* cubic TiN(100) covered by tetragonal Pd4S(001): ML-r²SCAN+rVV10 (remark: this method failed a lab check) interface separation energy 2.59 J/m^2
* F-43m ScAuSn(110) on Fm-3m Na2O(110): ML-r²SCAN+rVV10 (remark: this method failed a lab check) interface separation energy 1.82 J/m^2
* Fm-3m RbI(100) on C2/c Y2SiO5(20-1): ML-r²SCAN+rVV10 (remark: this method failed a lab check) interface separation energy 0.52 J/m^2
* cubic YNiBi(110) covered by hexagonal Sm(0001): ML-r²SCAN+rVV10 (remark: this method failed a lab check) interface separation energy 2.09 J/m^2
* cubic PrHg(100) covered by orthorhombic Bi2S3(100): ML-r²SCAN+rVV10 (remark: this method failed a lab check) interface separation energy 2.72 J/m^2
* rhombohedral NaRhO2(10-14) covered by hexagonal Ti(10-11): ML-r²SCAN+rVV10 (remark: this method failed a lab check) interface separation energy 4.88 J/m^2
* tetragonal Pd4Se(100) covered by tetragonal Ca2ZnN2(110): ML-r²SCAN+rVV10 (remark: this method failed a lab check) interface separation energy 2.16 J/m^2
* hexagonal PdTe(10-10) covered by cubic MgAu(110): ML-r²SCAN+rVV10 (remark: this method failed a lab check) interface separation energy 1.43 J/m^2